Within ML-r2SCAN+rVV10, AgInZrTe4 [P4122] is found to have an energy spacing of the two uppermost valence bands of 0.003 eV.
AgAlGeTe4 [I-4] was studied in ML-r2SCAN+rVV10, where its energy spacing of the two uppermost valence bands equals 0.006 eV.
Within ML-r2SCAN+rVV10, C10H10Br2N6O2Zn [P2_1/m, #11] is found to have an energy spacing of the two uppermost valence bands of 0.005 eV.
CsLiAl2S4 [P4_32_12, #96] was studied in ML-r2SCAN+rVV10, where its energy spacing of the two uppermost valence bands equals 0.006 eV.
MgGa2TiN4 [P2_1/m, #11] was studied in ML-r²SCAN, where its energy spacing of the two uppermost valence bands equals 0.116 eV.
Al5Sb3Se3 [Pmm2] was studied in ML-r²SCAN, where its energy spacing of the two uppermost valence bands equals 0.420 eV.
Within ML-r2SCAN+rVV10, Na3GdCl6 [R3m] is found to have an energy spacing of the two uppermost valence bands of 0.022 eV.
Within ML-r²SCAN, CaZn(CN2)2 [P2_1, #4] is found to have an energy spacing of the two uppermost valence bands of 0.017 eV.